1. amorphous Ni72Ba15Nb13 oxide: ML-r2SCAN+rVV10 (remark: a learned potential made the glass) Young's modulus 76 GPa
2. antiperovskite Ni₃GaC: ML-r2SCAN bulk modulus 220 GPa
3. rhombohedral CuCoV₄O₁₂ (R-3): ML-r2SCAN+U mean electron mass 10.0 m_e
4. trigonal V₂Ir (P-3m1), (0001) facet: ML-r2SCAN adsorption energy of O by r2SCAN -2.18 eV
5. cubic Cu₃NbS₄ (P-43m), F_S: ML-r2SCAN with HSE06 band edges (remark: further charges may be stable) transition level above valence band (+1/0) 1.73 eV
6. trigonal Ca₂GaNbO₆ (P-3m1), (11-20) facet: ML-r2SCAN ionization energy 6.50 eV
7. monoclinic Li₄AlNbO₆ (C2): ML-r2SCAN mean electron mass 2.14 m_e
8. tilasite (CaMg(AsO₄)F), Co_Mg: ML-r2SCAN with HSE06 band edges (remark: further charges may be stable) transition level above valence band (0/-1) 5.77 eV
9. Ni4Pt4Ga (I4/mmm): ML-r2SCAN shear modulus 82 GPa
10. monoclinic LiSr₂PuO₆ (P2₁/c): ML-r2SCAN+U predicted band gap 2.17 eV
11. Mg2SnPBr3 (P-3m1): ML-r2SCAN+rVV10 bulk modulus 26.3 GPa
12. tetragonal Ti₁₅MoP₁₇Br₁₅ (P4mm): ML-r2SCAN bulk modulus 29.4 GPa
13. AsS (Pbcn), F on S's site: ML-HSE06 (remark: further charges may be stable) transition level above valence band (+1/0) 0.81 eV
14. In₀.₃₇₅Ga₀.₆₂₅As₀.₄₃₇₅Sb₀.₅₆₂₅/MgSe interface, (001) orientation, at the in-plane lattice constant of InAs: ML-HSE06+SOC (remark: this method failed a lab check) electron barrier from the first layer into the second 0.82 eV
15. orthorhombic Hf₆Ru₅Ir (Immm), (010) facet: ML-r2SCAN work function 4.36 eV
16. Ba2Ra2DyYSb2O12 (Fm-3m), (211) surface: ML-r2SCAN (remark: 4f levels left out) ionization energy 4.36 eV
17. AlGaN₂(000-1) contacted by RhO₂: ML-r2SCAN with HSE06 band edges (remark: this method failed a lab check) electron barrier 3.28 eV
18. SiB₃(110) deposited on AlInP₂(100) [zincblende (110)]: ML-r2SCAN+rVV10 (remark: this method failed a lab check) work of separation 2.01 J/m²
19. monoclinic YSc₃In₃CuTe₄O₄ (C2/c), 300 K: ML-r2SCAN isotopically pure lattice thermal conductivity 1.02 W/(m K)
20. NdYInGa2Ni5 (Cm), neutral Y vacancy, Y-rich: ML-r2SCAN defect formation energy 3.70 eV
21. In0.5625Ga0.4375P/AlAs on AlAs0.875Sb0.125(001): ML-HSE06+SOC (remark: this method failed a lab check) electron barrier from the first layer into the second 0.07 eV
22. triclinic C₂H₉F₄O₄PTe (P-1): ML-HSE06 predicted band gap 5.41 eV
23. BaMoO₃(110) contact to Ba₃P₄(110): ML-r2SCAN+rVV10 with HSE06 band edges (remark: this method failed a lab check) electron barrier 0.43 eV
24. orthorhombic YScRu₃FeGe₄ (Pmm2), (001) facet: ML-r2SCAN surface energy 1.40 J/m2